Surrogate-model predictions

When a tin-on-hafnium substitution next to an iron interstitial defect in monoclinic HfO<sub>2</sub> is calculated with surrogate hybrid DFT (HSE06) (remark: shallow levels aren't counted), the charge-state transition level (0/−2) referenced to the VBM is 4.46 eV.
We ran ML-predicted hybrid DFT (HSE06) on I on C's site next to In on Si's site in 3C-SiC in F-43m (remark: shallow levels aren't counted) and found that its charge-state transition level (+2/+1) referenced to the VBM is 1.9 eV.
When a beryllium-on-aluminum substitution next to a nitrogen-on-oxygen substitution in α-Al<sub>2</sub>O<sub>3</sub> is calculated with surrogate hybrid DFT (HSE06), the binding energy of the complex for Be<sub>Al</sub><sup>0</sup> + N<sub>O</sub><sup>+2</sup> ⇌ (Be<sub>Al</sub>-N<sub>O</sub>)<sup>+2</sup> (positive = bound) is 2.89 eV.
When Ag on Ga's site next to Ta on Ga's site in β-Ga2O3 in C2/m is calculated with ML-predicted hybrid DFT (HSE06), the binding energy of the complex for Ag<sub>Ga</sub><sup>-1</sup> + Ta<sub>Ga</sub><sup>+2</sup> ⇌ (Ag<sub>Ga</sub>-Ta<sub>Ga</sub>)<sup>+1</sup> (positive = bound) is 1.12 eV.